Surrogate-model predictions

According to ML-predicted HSE06, Ag on In's site next to Hf on In's site in bixbyite In2O3 (remark: shallow levels aren't counted) has a E(+2/+1) − E_VBM of 0.2 eV.
At the ML-estimated HSE06 level, S on O's site next to interstitial K in monoclinic HfO2 (remark: shallow levels aren't counted) shows a transition level for 0/-1 relative to the VBM of 5.37 eV.
At the ML-estimated HSE06 level, C on the F sublattice with Lu occupying one Ca site as its nearest neighbour in CaF2 in Fm-3m shows a binding energy (positive if they attract) (C_F(-2) + Lu_Ca(+1) → C_F–Lu_Ca(-1)) of 1.99 eV.
According to ML-HSE06, a complex of Zn in place of one Zr atom and a vacant O site in monoclinic ZrO2 in P21/c has a defect-pair binding energy for Zn_Zr(-2) + v_O(+2) → Zn_Zr–v_O(0) of 1.79 eV.
At the ML-r2SCAN level, Si_int in charge state +2 in Ge in Fd-3m (diamond-cubic) shows a migration barrier of 1.05 eV.
At the surrogate r2SCAN level, the Au_C–V_C complex [+1] in 4H-SiC shows a migration enthalpy of 4.13 eV.
According to ML-predicted HSE06, nitrogen at an oxygen site next to substitutional strontium on the titanium sublattice in rutile TiO2 has a binding energy for N_O(+7) + Sr_Ti(-2) → N_O–Sr_Ti(+5) of 1.24 eV.
At the ML-HSE06 level, substitutional Sn on the Si site and one Lu atom in place of a host Si atom on neighbouring sites in alpha-quartz SiO2 in P3221 shows a binding energy (attraction positive) for Lu_Si(-1) + Sn_Si(-1) → Lu_Si–Sn_Si(-2) of -1 eV.
At the estimated HSE06 level, Cl on S's site next to interstitial C in bulk 2H-MoS2 shows a pair binding energy at total charge -1 of 1.05 eV.
According to ML-HSE06, the Mg_Zr-V_O pair in HfZrO4 in Pc (an ordered alloy) has a binding energy in the neutral charge state of 6.87 eV.
According to ML-HSE06, Sn substituting for Al immediately neighbouring the Li_Al substitutional defect in α-Al2O3 has a binding energy (positive if they attract) (Li_Al(-2) + Sn_Al(+1) → Li_Al–Sn_Al(-1)) of 1.2 eV.
According to ML-HSE06, the Mg_Si-Nb_Si complex in beta-Si3N4 in P63/m (remark: shallow levels aren't counted) has a ε(-1/-2) − E_V of 4.41 eV.
According to surrogate HSE06, Mg on the La sublattice paired with Hf substituting for La at nearest-neighbour distance in hexagonal La2O3 in P-3m1 has a fixed-charge binding energy for Hf_La(+1) + Mg_La(-1) → Hf_La–Mg_La(0) of 0.38 eV.
At the ML-estimated HSE06 level, Ag on Si's site next to Se on Si's site in silicon (remark: shallow levels aren't counted) shows a E(+2/+1) − E_VBM of 0.02 eV.
At the surrogate HSE06 level, antimony replacing a cadmium atom next to a Co_i interstitial in zinc-blende CdTe in F-43m shows a binding energy of the complex formed via Sb_Cd(+1) + Co_i(+1) + e⁻ → Sb_Cd–Co_i(+1) of -0.17 eV.
At the ML-predicted HSE06 level, interstitial F as a nearest neighbour of interstitial Ni in SiGe, ordered as zinc blende (the real alloy is random) shows a reaction energy gain for F_i(+1) + Ni_i(0) → F_i–Ni_i(+1) of 0.31 eV.
At the ML-HSE06 level, a complex of substitutional silicon on the oxygen sublattice and a Ta_In substitution in crystalline InGaZnO4, with Ga and Zn ordered in rows (remark: shallow levels aren't counted) shows an energy of the +2/+1 transition above the valence band top of 1.82 eV.
At the ML-predicted HSE06 level, a single Sn atom replacing C adjacent to the Te-on-C substitution in diamond (remark: shallow levels aren't counted) shows a depth of the +1/0 level below the CBM of 2.32 eV.
According to ML-estimated HSE06, Mo on Ga's site next to interstitial Be in wurtzite GaN (remark: shallow levels aren't counted) has a position of the +4/+3 level above the VBM of 0.66 eV.
According to estimated HSE06, Mo on Ga's site next to interstitial Cl in monoclinic Ga2O3 has a pair binding energy at total charge +2 of 0.01 eV.
At the ML-predicted HSE06 level, the K_B substitutional defect directly beside an extra Ni atom between lattice sites in bulk hexagonal BN shows an energy gain upon K_B(-2) + Ni_i(0) → K_B–Ni_i(-2) of 1.53 eV.
At the estimated HSE06 level, C substituting for Ga and the Li interstitial on neighbouring sites in zinc-blende GaAs shows a neutral complex dissociation energy of 0.84 eV.
At the ML-estimated HSE06 level, a complex of Al in place of one N atom and S at a N site in 2H-AlN (remark: shallow levels aren't counted) shows a ε(0/-1) measured down from the conduction band edge of 1.38 eV.
According to ML-estimated HSE06, a nearest-neighbor pair of a V_Al vacancy and Sn replacing a La atom in rhombohedral perovskite LaAlO3 has a binding energy (positive if they attract) (Sn_La(+1) + v_Al(-3) → Sn_La–v_Al(-2)) of 0.9 eV.
According to ML-estimated HSE06, a complex of an Y_Mg substitution and the Mg vacancy in MgO in Fm-3m has a fixed-charge binding energy (q = 0) of 0.81 eV.
At the surrogate HSE06 level, a nearest-neighbor pair of yttrium substituting for germanium and iron at a germanium site in quartz-type GeO2 (remark: shallow levels aren't counted) shows a depth of the 0/-1 level below the CBM of 3.27 eV.
According to ML-predicted HSE06, a vacancy of Ga next to a vacancy of Ga in zinc-blende GaP in F-43m has a complex binding energy for total charge -4 of -0.51 eV.